Machine-learning estimates, not calculations

Formula, Symmetry, System, Theory, Result
monoclinic hafnia, "P2₁/c, #14", iron–tantalum defect pair (FeHf–TaHf), ML-estimated hybrid DFT (HSE06), binding energy (positive if they attract) (Fe_Hf(-1) + Ta_Hf(+1) → Fe_Hf–Ta_Hf(0)) 0.29 eV
4H-silicon carbide, "P6₃mc, #186", beryllium–oxygen defect pair (BeSi–OSi), ML-predicted hybrid DFT (HSE06), binding energy (positive if they attract) (Be_Si(-2) + O_Si(0) → Be_Si–O_Si(-2)) 0.53 eV
IGZO, "P2/m, #10", "tin–yttrium defect pair (SnIn–YGa), ordered arrangement of the alloy atoms", ML-hybrid DFT (HSE06), binding energy (positive if they attract) (Sn_In(+1) + Y_Ga(0) → Sn_In–Y_Ga(+1)) 0.04 eV
rock-salt magnesia, -, hydrogen–sodium defect pair (Hᵢ–Naᵢ), ML-predicted hybrid DFT (HSE06), binding energy (positive if they attract) (H_i(+1) + Na_i(+1) → H_i–Na_i(+2)) -0.23 eV
α-stannous oxide, "P4/nmm, #129", fluorine–lanthanum defect pair (FO–LaSn), ML-hybrid DFT (HSE06), binding energy (positive if they attract) (between neutral defects) 0.91 eV
alpha-quartz silicon dioxide, -, phosphorus–oxygen defect pair (P_O–Oᵢ), estimated hybrid DFT (HSE06), binding energy (positive if they attract) (P_O(+1) + O_i(+1) → P_O–O_i(+2)) 4.76 eV
cubic scandia, "Ia3̄, #206", tantalum–chromium defect pair (Ta_Sc–Crᵢ), surrogate hybrid DFT (HSE06), binding energy (positive if they attract) (Ta_Sc(+1) + Cr_i(0) → Ta_Sc–Cr_i(+1)) 0.87 eV
α-gallium(III) nitride, -, cadmium–oxygen defect pair (Cd_Ga–Oᵢ), ML-estimated hybrid DFT (HSE06), binding energy (positive if they attract) (between neutral defects) 0.73 eV
tungstenite (tungsten disulphide), "P6₃/mmc, #194", molybdenum–fluorine defect pair (Mo_W–Fᵢ), ML-predicted hybrid DFT (HSE06), binding energy (positive if they attract) (Fermi level at the conduction band's bottom) -0.07 eV
diamond cubic silicon, -, palladium–tin defect pair (PdSi–SnSi), estimated hybrid DFT (HSE06), binding energy (positive if they attract) (Pd_Si(+1) + Sn_Si(0) → Pd_Si–Sn_Si(+1)) 0.24 eV
hexagonal La2O3, P-3m1, Lu on La's site next to Mg on La's site, surrogate hybrid DFT (HSE06), binding energy (positive if they attract) (Lu_La(-1) + Mg_La(-1) → Lu_La–Mg_La(-2)) 0.07 eV
β-gallium(III) oxide, "C2/m, #12", beryllium–silicon defect pair (BeGa–SiO), surrogate hybrid DFT (HSE06), binding energy (positive if they attract) (Be_Ga(-1) + Si_O(-1) → Be_Ga–Si_O(-2)) -0.37 eV
monoclinic zirconium dioxide, "P2₁/c, #14", hafnium–rhenium defect pair (HfZr–ReZr), ML-predicted hybrid DFT (HSE06), binding energy (positive if they attract) (Hf_Zr(0) + Re_Zr(0) → Hf_Zr–Re_Zr(0)) 0 eV
HfSiO4, I41/amd, Zr on Hf's site next to interstitial Cu, estimated hybrid DFT (HSE06), binding energy (positive if they attract) (Fermi level at the valence band's top) 0.08 eV
ordered Hf₀.₅Zr₀.₅O₂, "Pc, #7", "sodium–vacancy defect pair (NaHf–VHf), ordered arrangement of the alloy atoms", ML-predicted hybrid DFT (HSE06), binding energy (positive if they attract) (Fermi level at the conduction band's bottom) -1.3 eV
rutile (titania), -, pair made of cobalt in an interstitial position and vanadium in an interstitial position, ML-hybrid DFT (HSE06), binding energy (positive if they attract) (Co_i(+3) + vanadium_i(+3) → Co_i–vanadium_i(+6)) -0.12 eV
2H-tungsten diselenide, -, phosphorus–phosphorus defect pair (PSe–PSe), ML-hybrid DFT (HSE06), binding energy (positive if they attract) (Fermi level at the conduction band's bottom) -0.25 eV
wurtzite AlN, P63mc, S on N's site next to interstitial C, ML-hybrid DFT (HSE06), binding energy (positive if they attract) (Fermi level at the conduction band's bottom) 1.41 eV
cubic boron arsenide, "F4̄3m, #216", beryllium–indium defect pair (BeB–InB), surrogate hybrid DFT (HSE06), binding energy (positive if they attract) (Be_B(-1) + In_B(0) + h⁺ → Be_B–In_B(0)) 0.2 eV
2H-molybdenum disulphide, "P6₃/mmc, #194", germanium–selenium defect pair (GeMo–SeS), estimated hybrid DFT (HSE06), binding energy (positive if they attract) (Ge_Mo(0) + Se_S(0) → Ge_Mo–Se_S(0)) -0.05 eV
zinc-blende Si₀.₅Ge₀.₅, -, "germanium–sulfur defect pair (GeSi–SGe), ordered arrangement of the alloy atoms", ML-estimated hybrid DFT (HSE06), binding energy (positive if they attract) (Ge_Si(0) + S_Ge(+1) → Ge_Si–S_Ge(+1)) 0.57 eV
c-boron nitride, -, hydrogen–potassium defect pair (Hᵢ–Kᵢ), ML-hybrid DFT (HSE06), binding energy (positive if they attract) (between neutral defects) 3.35 eV
theta-aluminum oxide, -, cadmium–lithium defect pair (Cd_Al–Liᵢ), estimated hybrid DFT (HSE06), binding energy (positive if they attract) (Cd_Al(0) + Li_i(+1) → Cd_Al–Li_i(+1)) 0.26 eV
ZB gallium(III) arsenide, -, calcium–vacancy defect pair (CaGa–VAs), estimated hybrid DFT (HSE06), binding energy (positive if they attract) (Ca_Ga(-1) + v_As(-1) → Ca_Ga–v_As(-2)) 0.61 eV
diamond-cubic germanium, -, iron–hydrogen defect pair (Fe_Ge–Hᵢ), surrogate hybrid DFT (HSE06), binding energy (positive if they attract) (Fe_Ge(0) + H_i(+1) → Fe_Ge–H_i(+1)) 0.55 eV
bixbyite indium(III) oxide, -, barium–fluorine defect pair (BaIn–FO), ML-predicted hybrid DFT (HSE06), binding energy (positive if they attract) (Fermi level at the host's own trapped hole's level) 0.16 eV
wurtzite zinc(II) oxide, -, indium–strontium defect pair (InZn–SrZn), surrogate hybrid DFT (HSE06), binding energy (positive if they attract) (between neutral defects) -0.03 eV
sinoite (disilicon dinitride oxide), -, niobium–antimony defect pair (NbSi–SbSi), ML-estimated hybrid DFT (HSE06), binding energy (positive if they attract) (Nb_Si(+1) + Sb_Si(+1) → Nb_Si–Sb_Si(+2)) -0.41 eV
zinc-blende indium(III) phosphide, "F4̄3m, #216", yttrium–vacancy defect pair (YIn–VP), surrogate hybrid DFT (HSE06), binding energy (positive if they attract) (Y_In(0) + v_P(+3) → Y_In–v_P(+3)) 0.04 eV
C-type yttria, -, germanium–tin defect pair (GeY–SnY), ML-predicted hybrid DFT (HSE06), binding energy (positive if they attract) (Ge_Y(-1) + Sn_Y(+1) → Ge_Y–Sn_Y(0)) 0.6 eV
beta-silicon nitride, "P6₃/m, #176", germanium–sulfur defect pair (GeSi–SN), ML-predicted hybrid DFT (HSE06), binding energy (positive if they attract) (Ge_Si(0) + S_N(-1) → Ge_Si–S_N(-1)) 2.02 eV
zinc-blende ZnS, -, gallium–hafnium defect pair (GaZn–HfZn), ML-estimated hybrid DFT (HSE06), binding energy (positive if they attract) (between neutral defects) 0.15 eV